Q: What does ML-r²SCAN give for Y2ScInN (P4/mmm)?
A: The unscreened plasma frequency is 2.98 eV.

Task: estimate the ML-r2SCAN+rVV10 result for rhombohedral Ba2Tl4Ge3BiO2 (#148).
Answer: unscreened plasma frequency 2.35 eV

Task: estimate the ML-r²SCAN result for tetragonal Sc3Pt4Al (#123).
Answer: unscreened plasma frequency 6.05 eV

Q: What does ML-r²SCAN give for trigonal La16Co15Ni4Pd3 (#157)?
A: The unscreened plasma frequency is 1.49 eV.

Q: What does ML-r²SCAN give for rhombohedral Ce2Co15Ga2 (#166)?
A: The unscreened plasma frequency is 2.77 eV.

Task: estimate the ML-r²SCAN result for Ti4MoNi3 (Pmm2).
Answer: unscreened plasma frequency 3.04 eV

Q: What does ML-r²SCAN give for Ca7Zn5Ga3Pt2 (R-3m)?
A: The unscreened plasma frequency is 2.81 eV.

Q: What does ML-r²SCAN give for cubic NdNi4In (#216)?
A: The unscreened plasma frequency is 2.90 eV.

Task: estimate the ML-r²SCAN result for tetragonal Ru2IrPdCu2Al2 (#115).
Answer: unscreened plasma frequency 4.50 eV

Task: estimate the ML-r2SCAN+rVV10 result for LaSnOMo2 (P4/nmm).
Answer: unscreened plasma frequency 3.35 eV

Task: estimate the ML-r²SCAN result for hexagonal La3Zn4Cr10Pd6 (#193).
Answer: unscreened plasma frequency 1.79 eV

Q: What does ML-r²SCAN give for Al5Sn5Mo2Rh12 (P21/m)?
A: The unscreened plasma frequency is 2.62 eV.

Q: What does ML-r²SCAN give for Mn3AlB8 (R3m)?
A: The unscreened plasma frequency is 1.98 eV.

Q: What does ML-r²SCAN give for Ti6Hg2Rh3Pb6Au6 (P212121)?
A: The unscreened plasma frequency is 2.06 eV.

Task: estimate the ML-r²SCAN result for orthorhombic Hf2Zr2Zn6Rh13 (#54).
Answer: unscreened plasma frequency 3.46 eV

Task: estimate the ML-r²SCAN result for La2Fe2Ga (Immm).
Answer: unscreened plasma frequency 2.31 eV

Q: What does ML-r²SCAN give for rhombohedral Ti6Co8Cu4Pt (#166)?
A: The unscreened plasma frequency is 2.43 eV.

Task: estimate the ML-r²SCAN result for hexagonal Tl2S3 (#186).
Answer: unscreened plasma frequency 0.64 eV

Task: estimate the ML-r²SCAN result for ScPd6Au5 (Immm).
Answer: unscreened plasma frequency 4.53 eV

Task: estimate the ML-r²SCAN result for TiMnVTe2Se2 (Pm).
Answer: unscreened plasma frequency 0.79 eV

Task: estimate the ML-r²SCAN result for hexagonal HfZrAl (#194).
Answer: unscreened plasma frequency 4.35 eV

Task: estimate the ML-r²SCAN result for Sc3Sn2Cu4 (C2/m).
Answer: unscreened plasma frequency 3.39 eV

Q: What does ML-r²SCAN give for ZrPBi (Immm)?
A: The unscreened plasma frequency is 4.24 eV.

Q: What does ML-r²SCAN give for tetragonal LaCuP2 (#129)?
A: The unscreened plasma frequency is 4.89 eV.